Ga6CaPd (space group P-6m2) / ML-r2SCAN / enthalpy of formation: -0.39 eV per atom
Ir8Na (space group C2/m) / ML-r2SCAN / predicted bandgap energy: 0.00 eV
Pt2Nb3Ti3 (space group R32), (10-14) surface / ML-RPBE / H adsorption energy (RPBE): -0.91 eV
SnTc3Mn4F24 (space group Pma2) / ML-r2SCAN+U / hole eff. mass: 19.2 m_e
full-Heusler Co2FeAl(111) on monoclinic Y2SiO5(11-1), fit 2 / ML-r2SCAN+rVV10 with HSE06 band edges (remark: this method failed a lab check) / n-type Schottky barrier: 2.13 eV
Ti4AuLaK2O12 (space group Amm2) / ML-r2SCANh / electronic dielectric constant: 5.14
Zr3Os on amorphous HfO2 / ML-r2SCAN (remark: a learned potential made the glass) / ideal work of separation with unrelaxed surfaces: 3.44 J m⁻²
TiZr2N4 (space group Cmc21), (110) surface / ML-RPBE / H adsorption energy (RPBE): -0.56 eV
cubic InSb(111)A/cubic GaP(110) interface / ML-r2SCAN+rVV10 with HSE06 band edges / VBO (InSb − GaP): 0.79 eV
glassy Zr0.62Mg0.38O1.62 / ML-r2SCAN+rVV10 (remark: a learned potential made the glass) / Young's modulus E: 136 GPa
MnZnF4 (space group Cc) / ML-HSE06 / electronic dielectric constant: 2.24
Pt3Te2 (space group R-3m) / ML-r2SCAN / plasma energy: 5.31 eV
interface between Tl(0001) and LaScO3(100) / ML-r2SCAN+rVV10 with HSE06 band edges / n-type Schottky barrier: 2.28 eV
interface between Cd(0001) and LaScO3(010) / ML-r2SCAN+rVV10 with HSE06 band edges / n-type Schottky barrier: 2.56 eV
Hf2TiPtAu3As4 (space group Pm) / ML-HSE06 / predicted bandgap energy: 0.00 eV
two-layer GdHCl / ML-r2SCAN+rVV10 (remark: this method failed a lab check) / separation energy per unit area: 0.251 J m⁻²